NiSi(001) deposited on ZnWO4(010) was studied in ML-r2SCAN+rVV10 (remark: this method failed a lab check), where its work of separation equals 1.3 J m⁻². Within ML-r2SCAN+rVV10, WSi2(101) deposited on RbF(100) (remark: this method failed a lab check) is found to have a work of separation of 0.3 J m⁻². Within ML-r2SCAN+rVV10, BiFeO3(11-20) deposited on Nb2O5(100) (remark: this method failed a lab check) is found to have a work of separation of 1.8 J m⁻². Pt(100) deposited on GaO2H(100) was studied in ML-r2SCAN+rVV10 (remark: this method failed a lab check), where its work of separation equals 0.7 J m⁻². rhombohedral GeTe(11-20) deposited on K2Se3(100) was studied in ML-r2SCAN+rVV10 (remark: this method failed a lab check), where its work of separation equals 0.5 J m⁻². NiSi2(111) deposited on CaAl4O7(110) was studied in ML-r2SCAN+rVV10 (remark: this method failed a lab check), where its work of separation equals 1.5 J m⁻². WTe2(001) deposited on Nb5Si3(110) was studied in ML-r2SCAN+rVV10 (remark: this method failed a lab check), where its work of separation equals 1.5 J m⁻². Mg(0001) deposited on PtSi(011) was studied in ML-r2SCAN+rVV10 (remark: this method failed a lab check), where its work of separation equals 1.9 J m⁻². Within ML-r2SCAN+rVV10, FeNi3(100) deposited on hexagonal MoTe2(0001) (remark: this method failed a lab check) is found to have a work of separation of 1.5 J m⁻². Within ML-r2SCAN+rVV10, Mo3Te4(10-11) deposited on WO3(001) (remark: this method failed a lab check) is found to have a work of separation of 0.4 J m⁻². R-3m LiPb(01-12) on R-3m LiCoO2(0001) was studied in ML-r2SCAN+rVV10 (remark: this method failed a lab check), where its work of separation equals 1.0 J m⁻². Pd3Sn(100) deposited on Cu2ZnGeSe4(101) was studied in ML-r2SCAN+rVV10 (remark: this method failed a lab check), where its work of separation equals 2.0 J m⁻². Within ML-r2SCAN+rVV10, PrPt2(100) deposited on Ag2O3(010) (remark: this method failed a lab check) is found to have a work of separation of 6.0 J m⁻². BAs(111)B deposited on GaSe(0001) [P63/mmc], lattice match 2 was studied in ML-r2SCAN+rVV10 (remark: this method failed a lab check), where its work of separation equals 0.3 J m⁻². Within ML-r2SCAN+rVV10, NdCd(110) deposited on PbZrO3(001) (remark: this method failed a lab check) is found to have a work of separation of 1.8 J m⁻². TlCl(110) deposited on ZnO(10-10) was studied in ML-r2SCAN+rVV10 (remark: this method failed a lab check), where its work of separation equals 0.8 J m⁻².